Machine-learning estimates, not calculations

{"formula": "monoclinic HfO2", "sg": "P21/c", "case": "Mo at a site normally held by Hf with the W_Hf substitutional defect as its nearest neighbour", "xc": "surrogate HSE06", "remark": "shallow levels aren't counted", "transition level above valence band (+3/+2) [eV]": 2.53}